# Machine-learning estimates for real and hypothetical materials (not simulated directly)

ML-r2SCAN gives orthorhombic ordered Ba$_2$Lu$_2$Te$_{3.75}$Se$_{1.25}$ (space group Pmn2$_1$, orthorhombic) (temp. 300 K) a lattice thermal conductivity without isotope scattering of 1.1 W/mK.

ML-r2SCAN+rVV10 predicts that tetragonal K$_4$Na$_2$U$_3$O$_{12}$ (potassium sodium uranium oxide) (space group P4$_2$/mmc, tetragonal) (temp. 300 K) has a lattice thermal conductivity without isotope scattering of 1.9 W/mK.

ML-r2SCAN predicts that tetragonal Y$_2$Zr$_8$O$_{19}$ (yttrium zirconium oxide) (space group P$\bar{4}$m2, tetragonal) (temp. 300 K) has a lattice thermal conductivity without isotope scattering of 3.1 W/mK.

ML-r2SCAN predicts that MgWO4 (space group Cmmm) has an isotopically pure average lattice thermal conductivity at room temperature (r2SCAN, BTE) of 13 W/mK.

ML-r2SCAN predicts that triclinic GaRbSSe$_3$Zn$_2$ (space group P$\bar{1}$, triclinic) has an isotopically pure average lattice thermal conductivity at room temperature (r2SCAN, BTE) of 1.2 W/mK.

ML-r2SCAN gives CaAl2SeO6 (space group C2/c) (at 300 K) a lattice thermal conductivity without isotope scattering of 7 W/mK.

ML-r2SCAN gives tetragonal Ag$_2$CdGeSe$_4$ (space group I$\bar{4}$2m, tetragonal) (temp. 300 K) a lattice thermal conductivity without isotope scattering of 0.5 W/mK.

ML-r2SCAN predicts that Ca7Be7TeO17 (space group Imm2) has an isotopically pure average lattice thermal conductivity at room temperature (r2SCAN, BTE) of 2.7 W/mK.